Values estimated by a neural network for possibly hypothetical materials (not calculations):

Al5Fe2LaNi4Pt (space group P2_1/m, no. 11) was studied in ML-r²SCAN, where its reflectance at a wavelength of 650 nm equals 56.9 %. LaPtAuSn2 (space group P21/m) was studied in ML-r²SCAN, where its imaginary dielectric function ε_2 (interband only) at 1.5 eV equals 16.9. Within ML-r2SCAN+rVV10, CuAu2Te4 (space group Fd-3m) is found to have a spin polarisation of the current of 15 %. ZnSc2ZrTe6 (space group P-31c) was studied in ML-r2SCAN+rVV10, where its total magnetic moment per atom equals 0.000 μB per atom.